Estimates from a network trained on simulations for materials that may not exist (not first-principles results):

single-layer germanium monosulfide/iridium(111) interface by ML-r²SCAN+rVV10 -> work per unit area to rigidly separate the interface 2.16 J/m^2
amorphous Si64B22Zr14 oxynitride with 54% N by ML-r²SCAN+rVV10 (remark: a learned potential made the glass) -> formation energy -1.88 eV atom⁻¹
Zn₃Ir electrode on silica by ML-DFT-r2SCAN (remark: a learned potential made the glass; this method failed a lab check) -> Φm,eff 3.83 eV
dicalcium nitride/SiGe(001) contact by ML-r²SCAN with HSE06 band edges (remark: this method failed a lab check) -> n-type Schottky barrier height 0.58 eV
Li₂Sr₃Ge₂Te₄Se₂ (No. 2) by ML-r²SCAN+rVV10 -> static dielectric constant ε0 16.0
Na₄WO₅ (No. 2), V(O) (q = 0) center, O-rich conditions by ML-r²SCAN+U -> formation enthalpy 5.77 eV
Ba2WO5 (Pnma) by ML-DFT-HSE06 -> estimated bandgap 4.33 eV
In0.0625Ga0.9375As/Al0.6875Ga0.3125As0.875P0.125 on GaP(001) by ML-HSE06 + spin-orbit coupling (remark: this method failed a lab check) -> valence band lineup (In₀.₀₆₂₅Ga₀.₉₃₇₅As measured from Al₀.₆₈₇₅Ga₀.₃₁₂₅As₀.₈₇₅P₀.₁₂₅) 0.53 eV
Ca₂GeO₄ (calcium orthogermanate) (No. 139), Cl(O) center, growth conditions giving the lowest defect formation energy by ML-r²SCAN with HSE06 band edges (remark: further charges may be stable) -> defect formation energy with EF halfway between the VBM and CBM 2.01 eV
NiPd₆Al₂ (No. 69) by ML-DFT-HSE06 -> estimated bandgap 0.00 eV
Pt₄InAl (No. 165), (101̄4) slab by ML-r²SCAN+rVV10 -> work function Φ 5.00 eV
Sr₃In₂Si₃O₁₂ (No. 230), Al(Si) center by ML-DFT-HSE06 (remark: further charges may be stable) -> trap level Et − Ev (1+/0) 0.46 eV
rhombohedral La₄Ti₃O₁₂(011̄2) grown on tetragonal tin dioxide (100) by ML-r²SCAN+rVV10 with HSE06 band edges -> valence band lineup (La₄Ti₃O₁₂ measured from SnO₂) 0.68 eV
TlCoSbF₆ (No. 143), (0001) slab by ML-r²SCAN+rVV10 -> IP 5.35 eV
Sc₄Sn₂CN (No. 164) by ML-DFT-r2SCAN -> estimated bandgap 0.00 eV
Ba₄Te₃Se (No. 65) by ML-r²SCAN and r²SCAN+rVV10 -> optical permittivity ε_opt 5.23